README: all listed values are machine-learned estimates of what the stated method would give and should not be cited as calculations or measurements. Some random noise has been added.

For reference, the ML-estimated HSE06 binding energy of the complex for neutral defects (positive means attraction) for P_Ge-Naᵢ in zinc-blende Si₀.₅Ge₀.₅ (ordered mixed crystal) is 0.47 eV.
In the ML-estimated HSE06 description of Ni on Si's site next to interstitial B in zinc-blende SiGe (F-43m, an ordered alloy), the pair binding energy for neutral defects (positive if bound) is 3.4 eV.
At the ML-estimated HSE06 level, the E_b (positive = bound) for neutral defects for Cd on Si's site next to interstitial Ti in diamond cubic Si (Fd-3m) is 2.1 eV.
The entry for the gallium-sodium pair (Ga_Si–Na_i) in silicon (Si) records the ML-estimated HSE06 E_bind (energy released on pairing) for neutral pair from neutral constituents as 1.43 eV.
According to ML-estimated HSE06, the trapping energy (energy released when the neutral cluster binds one more neutral interstitial) for a vacancy with two Be on neighbouring lattice sites in germanium after capturing Ag at an interstitial site equals about 3.3 eV.
Our ML-estimated HSE06 estimate of the interstitial trapping energy (energy before capture minus energy after, neutral charge states throughout) for interstitial Hf bound to a vacancy with two Bi on neighbouring lattice sites in diamond cubic silicon is 2.18 eV.
For reference, the ML-estimated HSE06 E_bind (energy cost of separating the pair) for neutral defects for the carbon-tellurium pair (C(i)–Te(Si)) in diamond cubic silicon is about 0.7 eV.
Entry for a single C interstitial bound to a complex of one vacancy and two Al on adjoining lattice sites in Si (silicon): ML-estimated HSE06 sequential binding energy (energy with which the preformed neutral cluster holds one further neutral interstitial) = about 5.3 eV.
For Cl at an interstitial site bound to a dopant-vacancy complex of composition S2V in Ge, we find the ML-estimated HSE06 trap binding energy (last interstitial only, all species neutral, positive if trapped) to be about 2.6 eV.
In the case of interstitial vanadium paired with a substitutional N atom in germanium (Ge), the pair binding energy (positive means attraction) for neutral pair from neutral constituents from ML-estimated HSE06 is 3.3 eV.
Note on an interstitial Pd atom trapped by a single N2V defect in diamond-cubic germanium (remark: all defects neutral): stepwise interstitial binding energy with ML-estimated HSE06 is 2.5 eV.
[ML-estimated HSE06] The binding energy (neutral pair from neutral constituents, energy cost of separating the pair) for a nearest-neighbor Al_i–Cd_Ge pair in Ge is 1.7 eV.
Density functional theory with ML-estimated HSE06 puts the E_bind (neutral pair from neutral constituents, energy released on pairing) for a Br–Sc defect pair (Br_Ge–Sc_Ge) in zinc-blende Si0.5Ge0.5 (modeled as an ordered alloy) at about 1.0 eV.
